Machine-learning estimates, not calculations

estimated r2SCAN+rVV10 run on film of YB₆ (111) [Pm-3m] on Zr (0001) [P6₃/mmc] finished: ideal work of separation = 3.37 J/m²